## RbKPbMgBr<sub>2</sub>F<sub>4</sub> (P2<sub>1</sub>/m)
ML-r²SCAN+rVV10 results
cohesive energy: 3.96 eV per atom

## AgHgIrF<sub>6</sub> (P312)
ML-r²SCAN shifted to the HSE06 gap + spin-orbit coupling results
n<sub>o</sub>(589 nm): 1.77

## Al<sub>2</sub>SbTe<sub>4</sub> (201) (P4/nnc)
ML-r²SCAN+rVV10 results
energy of occupied surface states above the valence band maximum: 0.174 eV

## Nb3SnO2S2 (C2)
ML-r²SCAN+rVV10 results
σ<sub>abs</sub>/V for a small spherical nanoparticle in water at λ = 700–1350 nm: 4.78 μm²/μm³

## C<sub>19</sub>H<sub>14</sub>N<sub>2</sub> (P-1)
ML-r²SCAN+rVV10 results
F<sub>vib</sub>(600 K): 141 meV per atom

## Ti<sub>2</sub>Ni<sub>2</sub>IrPtGa<sub>2</sub> (P-4m2)
ML-r²SCAN results
interband imaginary permittivity ε″ at 2 eV: 19.3

## BaZnGe<sub>2</sub> (R-3m)
ML-r²SCAN results
N(E<sub>F</sub>) including spin-orbit coupling: 0.215 per eV per atom

## CaIn2O4 (Fd-3m), (100) surface, from the bulk band edges
ML-HSE06 results
electron affinity χ: 2.90 eV

## BaSr<sub>2</sub>Ti<sub>2</sub>O<sub>7</sub> (I4/mmm)
ML-r²SCAN results
c-axis hole mass m<sub>h</sub>,c: 4.1 m_e

## YTi<sub>2</sub>In<sub>4</sub> (I4/mmm)
ML-r²SCAN results
maximum Drude plasma frequency: 2.89 eV

## Li<sub>6</sub>VPO<sub>8</sub> (Pnma)
ML-r²SCAN+rVV10 results
Young's modulus: 112 GPa

## K<sub>9</sub>Np<sub>6</sub>Sc<sub>3</sub>Hg<sub>2</sub>S<sub>22</sub> (P2<sub>1</sub>2<sub>1</sub>2<sub>1</sub>)
ML-r²SCAN+rVV10 results
cohesive energy: 4.58 eV per atom

## Er<sub>3</sub>IrGeS<sub>7</sub> (11-20) (P6<sub>3</sub>), from the bulk band edges
ML-r²SCAN results
remark: 4f levels left out
electron affinity χ: 3.18 eV

## Sc<sub>2</sub>Rh<sub>3</sub>Ni<sub>3</sub>B<sub>4</sub> (P2/m)
ML-r²SCAN results
logarithmic volume derivative of the magnetic moment: 3.90

## Sr<sub>2</sub>Pt<sub>3</sub>AgSn<sub>4</sub> (Amm2)
ML-r²SCAN results
interband imaginary permittivity ε″ at 5 eV: 6.56

## Lu<sub>3</sub>Ni<sub>7</sub>B<sub>2</sub> (P6<sub>3</sub>/mmc)
ML-r²SCAN results
RMS Fermi velocity: 2.97 ×10⁵ m/s